Machine-learning estimates, not calculations

Crystal, Method, Remark, Work of separation [J/m²]
Pm-3m SrHg(110) on Fm-3m Al(110), ML-estimated r2SCAN+rVV10, -, 1.7
titanium disilicide (010) (C54 structure) covered by iron(110), ML-estimated r2SCAN+rVV10, "this method has passed no lab check, and failed one on pairs that react", 4.1
I4/mmm tungsten disilicide (001)/R-3m diyttrium carbide (10-14) interface, ML-estimated r2SCAN+rVV10, -, 3.2
Rh(001) on InTaO4(010) (wolframite structure), ML-estimated r2SCAN+rVV10, this method failed a lab check: a work of adhesion's change between two substrates, 1.8
P6222 niobium digermanide (0001)/I-42d silver indium selenide (110) interface, ML-estimated r2SCAN+rVV10, this method failed a lab check: work of separation, 1.3
P4/nmm lanthanum fluorosulfide (101)/I-42d cadmium tin phosphide (110) interface, ML-estimated r2SCAN+rVV10, -, 0.9
Cmcm FeAl6(100)/Pm-3m Ni3Ge(110) interface, ML-estimated r2SCAN+rVV10, -, 4.8
P42/mnm V8N(110)/I-42d cadmium tin arsenide (110) interface, ML-estimated r2SCAN+rVV10, this method failed a lab check: work of separation, 2.7
P-6m2 molybdenum phosphide (0001)/Ccce AuSn4(010) interface, ML-estimated r2SCAN+rVV10, -, 3.4
P-3m1 Co2AlSi2(11-20)/Cmcm BaPd(010) interface, ML-estimated r2SCAN+rVV10, -, 1.5
P4/mmm CuAu(110)/Cmcm tantalum monoboride (010) interface, ML-estimated r2SCAN+rVV10, -, 3.9
Fm-3m YPo(100)/F-43m gallium antimonide (100) interface, ML-estimated r2SCAN+rVV10, this method failed a lab check: work of separation, 1.1
F-43m NiMnSb(110)/Pm-3m ThRh3(100) interface, ML-estimated r2SCAN+rVV10, -, 4
Pmn21 tantalum iridium telluride (001)/Fm-3m ytterbium(111) interface, ML-estimated r2SCAN+rVV10, -, 1.6
Pm-3m iron rhodium (110)/Pm-3m cesium bromide (110) interface, ML-estimated r2SCAN+rVV10, this method failed a lab check: work of separation, 0.6
F-43m copper(I) iodide (110)/P-62m SrP(10-10) interface, ML-estimated r2SCAN+rVV10, -, 0.9